Within ML-r2SCAN+rVV10, the (112) surface of SrTe2 (I4/mcm) is found to have an ionization energy of 4.1 eV.
Within ML-r2SCAN, LaSO<sub>4</sub>Cl (001) (P2<sub>1</sub>/c) is found to have an ionization energy of 8.5 eV.